Approximate values from a learned model for possibly hypothetical materials (not calculations):

ML-r2SCAN gives the lithium indium sulfide LiInS2 in R-3m a r2SCAN high-frequency relative permittivity of 6.1.